Estimates, from a fitted model

# ML-estimated shear modulus [GPa]; ML-estimated highest zone-centre phonon frequency [cm⁻¹]
intermetallic LuTi2, 34.4 228
cerium barium copper arsenide CeBa0.05Cu1.06As2, 43.0 213
iron strontium fluoride Fe3Sr5F19, 28.3 584
Ta2AgC, 75 655
zirconium tantalum carbide Zr0.1Ta0.9C0.99 (Fm-3m), 220 676
Al0.8B0.2, 46.5 632
GeRh3, 83 246
strontium arsenide SrAs2, 24.1 232
Mn3Fe2Cu2S2O5, 37.9 591
ZnCS3, 14.9 1179
strontium hafnium carbide Sr3Hf2C6, 54 1222
Sm4Zr4Al5Sb3Te17, 25.2 276
CaMn2H2O6, 55 1844
Mg2Si0.79Sn0.198Ge0.002Sb0.01, 44.3 283
Ba3Bi(VO4)3, 27.8 912
Mo5Ge0.1P2.9, 115 462